ML-DFT-r2SCAN predicts that KBP4O12 [C2/c, no. 15] has a RI of 1.525.
ML-DFT-r2SCAN gives LiTbO2 [Pnma, no. 62] a RI of 1.89.